Approximate values: calculated results with some random noise added.

If approximate r²SCAN is used for the Ta_Zr-Ge_Zr complex in monoclinic ZrO2 (#14), the resulting binding energy (positive if they attract) (Ge_Zr(0) + Ta_Zr(+1) → Ge_Zr–Ta_Zr(+1)) is about 0.26 eV.
At the approximate HSE level, the binding energy (positive if they attract) (Fermi level at mid-gap) for C on Ge's site next to interstitial F in diamond-cubic Ge (Fd-3m) is about 0.18 eV.
With exchange and correlation described by approximate r²SCAN, the binding energy (positive if they attract) (As_Ga(+2) + Be_Ga(-1) → As_Ga–Be_Ga(+1)) for the Be_Ga-As_Ga complex in zinc-blende GaAs (#216) is about 0.8 eV.
When the Sr_Hf-C_O complex in monoclinic HfZrO4 (#7, modeled as an ordered alloy) is treated with approximate HSE, the binding energy (positive if they attract) (Fermi level at the conduction band's bottom) is about -1.1 eV.
The approximate PBE0 value of the binding energy (positive if they attract) (Ge_Al(-3) + v_O(0) → Ge_Al–v_O(-3)) for the V_O-Ge_Al complex in corundum (Al2O3) (remark: Ge_Al–v_O(-3) can rearrange into a lower defect; Ge_Al–v_O can rearrange into a lower defect; some electrons of Ge_Al(-3) may be the host's own) is about 3.12 eV.
The approximate HSE functional places the binding energy (positive if they attract) (C_O(0) + H_i(-1) → C_O–H_i(-1)) for the H_i-C_O complex in α-quartz SiO2 (#154) at 4.8 eV.
For the Mg_Hf-La_Hf complex in monoclinic HfZrO4 (#7, modeled as an ordered alloy), approximate HSE gives the binding energy (positive if they attract) (Fermi level at the conduction band's bottom) as about 0.01 eV.
Question: For the Si_i-As_Si complex in diamond cubic Si (remark: As_Si–Si_i(0) has rearranged away from the named sites), what is the binding energy (positive if they attract) (As_Si(+1) + Si_i(-1) → As_Si–Si_i(0)) in approximate r²SCAN? Answer: 0.63 eV.
The approximate PBE0 functional places the binding energy (positive if they attract) (C_O(+1) + Mg_Hf(-2) → C_O–Mg_Hf(-1)) for C on O's site next to Mg on Hf's site in HfO2 (Pca21) at about 1.0 eV.
With the approximate HSE functional, the binding energy (positive if they attract) (v_O(0) + v_O(+1) → v_O–v_O(+1)) for the V_O-V_O complex in A-type La2O3 works out to 0.1 eV.
With approximate HSE, the binding energy (positive if they attract) (Fermi level at the host's own trapped hole's level) for the Si_Hf-F_O complex in monoclinic HfO2 (#14) is -0.25 eV.
Using approximate HSE, we find that the binding energy (positive if they attract) (Te_Si(+1) + F_i(-1) → Te_Si–F_i(0)) for the F_i-Te_Si complex in diamond cubic Si (#227) is about 1.08 eV.
For a system consisting of the Na_i-Al_Si complex in diamond cubic Si (#227), the approximate HSE binding energy (positive if they attract) (Fermi level at the conduction band's bottom) is about 0.65 eV.
[approximate HSE] The binding energy (positive if they attract) (P_Si(+1) + H_i(+1) → P_Si–H_i(+2)) for the H_i-P_Si complex in 4H-SiC (#186) is about -0.3 eV.
The approximate PBE0 number for the binding energy (positive if they attract) (v_Be(-2) + v_O(+2) → v_Be–v_O(0)) of the V_O-V_Be complex in wurtzite BeO is 4.00 eV.
Checked the approximate r²SCAN binding energy (positive if they attract) (C_B(-1) + O_N(+1) → C_B–O_N(0)) for C on B's site next to O on N's site in BN (F-43m) and got about 2.5 eV.
Turning to the Sr_Hf-Lu_Hf complex in baddeleyite-type HfO2 (remark: the host may rearrange around Lu_Hf–Sr_Hf(+2); the host may rearrange around Sr_Hf(+2)), the approximate HSE binding energy (positive if they attract) (Lu_Hf(0) + Sr_Hf(+2) → Lu_Hf–Sr_Hf(+2)) amounts to 0.60 eV.
Our approximate HSE estimate of the binding energy (positive if they attract) (Fermi level at the valence band's top) for the V_O-Ga_Al complex in theta-Al2O3 (remark: Ga_Al–v_O(+2) has rearranged away from the named sites) is -0.09 eV.
